Estimated by a model fitted to DFT

formula, theory, work of separation [J/m²]
rhombohedral MoS2(0001) on top of hexagonal BaNiO3(10-10), ML-r2SCAN+rVV10, 0.37